MoN₂Ta (Pnma), neutral Va_{N}, in the nitrogen-rich limit / ML-DFT (r2SCAN) / E_f 1.5 eV
Ga₂Te₃ (Cmc2₁), (110)-oriented surface / ML-DFT (r2SCAN) / IP 5.3 eV
amorphous Fe₃₇B₄₁Zr₂₂ / ML-DFT (r2SCAN) (remark: a learned potential made the glass) / energy of formation ΔE_f -0.2 eV per atom
amorphous Si91Mg9 oxynitride with 50% N / ML-r2SCAN+rVV10 (remark: a learned potential made the glass) / density ρ 2.8 g/cm3